Estimates from a network trained on simulations for real and hypothetical materials:

Calculations on ZnGaPS (space group R3m, #160) with ML-r²SCANh yield a predicted bandgap of 2.8 eV.